Estimated by a model fitted to DFT

Q: What does ML-HSE06 give for the (Mg_C + P_Si) complex in 4H-silicon carbide (remark: shallow levels aren't counted)?
A: The E(+1/0) - E_VBM is 1.04 eV.

Q: What does ML-predicted HSE06 give for the (Ga_O + W_Al) complex in alpha-alumina (space group R-3c)?
A: The pair binding energy (Ga_O (q = -1) + W_Al (q = +1) ⇌ (Ga_O–W_Al) (q = 0), energy cost of separating the pair) is 2.39 eV.

Q: What does ML-predicted HSE06 give for the (Na_In + Ni_i) complex in CuAu-I ordered InGaAs2 (space group P-4m2) (ordered alloy)?
A: The pair binding energy (neutral pair from neutral constituents, energy cost of separating the pair) is 1.64 eV.

Task: estimate the surrogate HSE06 result for the (F_i + N_i) complex in zincblende SiGe (space group F-43m) (ordered alloy).
Answer: pair binding energy (F_i (q = +1) + N_i (q = -1) ⇌ (F_i–N_i) (q = 0), energy cost of separating the pair) 1.37 eV

Q: What does ML-estimated HSE06 give for La on Hf's site next to interstitial Li in HfO2 (space group Pca21) (remark: shallow levels aren't counted)?
A: The E_CBM - E(−2/−3) is 0.05 eV.

Task: estimate the ML-predicted HSE06 result for the (Li_Ge + S_O) complex in rutile germanium dioxide (space group P4_2/mnm).
Answer: pair binding energy (n-type limit, EF = Ec, energy cost of separating the pair) 0.61 eV

Q: What does ML-estimated HSE06 give for the (Ti_Be + Ni_i) complex in bromellite (beryllium oxide)?
A: The pair binding energy (Ti_Be (q = -2) + Ni_i (q = -2) ⇌ (Ti_Be–Ni_i) (q = -4), energy cost of separating the pair) is 0.73 eV.

Q: What does ML-predicted r²SCAN give for diffusion of interstitial As in hexagonal zinc oxide (space group P6_3mc) (wurtzite, +5 charge state)?
A: The migration barrier is 1.93 eV.

Task: estimate the surrogate HSE06 result for the (Zr_O + Co_i) complex in monoclinic HZO (space group Pc) (ordered alloy).
Answer: pair binding energy (Zr_O (q = +4) + Co_i (q = +1) ⇌ (Zr_O–Co_i) (q = +5), energy cost of separating the pair) 0.13 eV

Task: estimate the estimated HSE06 result for the (K_Ga + S_O) complex in β-gallium oxide (remark: shallow levels aren't counted).
Answer: E(+3/+2) - E_VBM 1.21 eV

Task: estimate the surrogate HSE06 result for the (Ca_Zr + C_i) complex in baddeleyite (zirconia) (remark: shallow levels aren't counted).
Answer: E(+2/−1) - E_VBM 3.28 eV

Task: estimate the ML-predicted HSE06 result for the (v_P + v_P) complex in cubic gallium phosphide.
Answer: pair binding energy (p-type limit, EF = Ev, energy cost of separating the pair) -0.47 eV

Task: estimate the surrogate HSE06 result for the (Be_W + In_W) complex in 2H-tungsten disulfide.
Answer: pair binding energy (Be_W (q = 0) + In_W (q = -1) ⇌ (Be_W–In_W) (q = -1), energy cost of separating the pair) 0.7 eV

Task: estimate the ML-HSE06 result for N on O's site next to interstitial O in α-quartz SiO2 (space group P3221).
Answer: pair binding energy (N_O (q = +1) + O_i (q = +1) ⇌ (N_O–O_i) (q = +2), energy cost of separating the pair) 1.85 eV

Task: estimate the ML-predicted HSE06 result for diffusion of interstitial Cr in cubic cadmium telluride (space group F-43m) (zinc-blende, +3 charge state).
Answer: migration barrier 1.01 eV

Q: What does ML-HSE06 give for the (Na_In + v_In) complex in bixbyite indium oxide?
A: The pair binding energy (Na_In (q = -1) + v_In (q = 0) ⇌ (Na_In–v_In) (q = -1), energy cost of separating the pair) is 1.41 eV.